Rough figures, taken from calculations and perturbed at random.

Going by approximate DFT-r2SCAN, the E_rel (lowest found at r = 4.37 Å, q = -1, zero at the nearest pair) for a pair made of yttrium substituting for aluminum and calcium substituting for aluminum in wurtzite AlN should be -0.3 eV.
The value we adopt for the approximate r2SCAN+rVV10 with HSE06 band edges valence-band offset (LiRhO2 minus Si3Ge) of LiRhO2 (0001) on Si3Ge (210) [diamond structure (310)] is about -1.6 eV.
For a pair made of nitrogen substituting for oxygen and magnesium substituting for zirconium in monoclinic ZrO2, the E_bind for Mg_Zr[2−] + N_O[2+] ⇌ (Mg_Zr-N_O)[0] (energy released on pairing) at the approximate DFT-HSE06 level of theory is about 1.57 eV.
Result for a pair made of indium substituting for zinc and aluminum substituting for zinc in wurtzite ZnO, approximate DFT-HSE06 level, E_bind for neutral defects (energy released on pairing): about 0.0 eV.
Modelling In_Ge or In_Si at the Ge/Si(110) interface (1.59·10¹⁴ at./cm²) with approximate DFT-HSE06, one finds that the transfer energy from bulk Si to bulk Ge is -0.52 eV.
Modelling Be on Ga's site next to interstitial H in β-Ga2O3 (C2/m) with approximate DFT-r2SCAN, one finds that the E_bind for Be_Ga[0] + H_i[+] ⇌ (Be_Ga-H_i)[+] (energy released on pairing) is 0.45 eV.
The value we adopt for the approximate DFT-HSE06 E_m (3D) of vacancy-mediated selenium diffusion on the germanium sublattice in diamond-cubic Ge (q=-2) is about 1.61 eV.
